Predictions of a model fitted to DFT for known or invented materials:

Crystal, Space group, System, Theory, Result
LaMg6Ag6, Imm2, -, ML-r²SCAN, plasma frequency 4.1 eV
Ra2PHSeN2O, C2/m, "N and H on each other's sites, charge: 0", ML-r²SCAN, site-exchange energy for two neighboring atoms 2.1 eV